Approximate values from a learned model:

Compound  Space group  Functional  Result
film of W(110) on SiC(10−10) (4H structure)  -  ML-r2SCAN+rVV10 with HSE06 band edges  electron barrier 1.54 eV
ScPd2Ga–CdTe(001) interface  -  ML-r²SCAN  interface energy 0.24 J/m²
orthorhombic In2La12CaN9O6  #65  ML-r2SCAN+rVV10  formation energy -2.21 eV/atom
rhombohedral BeZn3Si2O8  #146  ML-r²SCAN  bulk modulus 139 GPa